Formula, Theory, Remark, Work of adhesion (lesser of the work of separation and twice the metal surface energy) [J/m²]
Pt(111) on B-ended HfB2(0001) (aluminium diboride structure), ML-r2SCAN+rVV10, this method failed a lab check, 4.23